Surrogate-model predictions

compound, functional, remark, work of separation [J/m²]
V3Ge (100)/Nb2Se (001) junction, ML-estimated r²SCAN+rVV10, -, 2.2
TaP (101)/Ni (111) junction, ML-estimated r²SCAN+rVV10, -, 4
Zr3GeO8 (001)/SrSe (100) junction, ML-estimated r²SCAN+rVV10, -, 0.5
VP (10-10)/RbTbSe2 (10-14) junction, ML-estimated r²SCAN+rVV10, this method failed a lab check: work of separation, 0.4
AlB2 (10-11)/CsPbF3 (110) junction, ML-estimated r²SCAN+rVV10, this method failed a lab check: work of separation, 0.8
TaN (10-11) (P-62m)/Cu3VS4 (110) junction, ML-estimated r²SCAN+rVV10, this method failed a lab check: work of separation, 1.5
TaN (10-10) (P-62m)/Sc5Ge3 (10-10) junction, ML-estimated r²SCAN+rVV10, -, 3.7
Cu (111)/Zr3AlN (010) junction, ML-estimated r²SCAN+rVV10, -, 3.7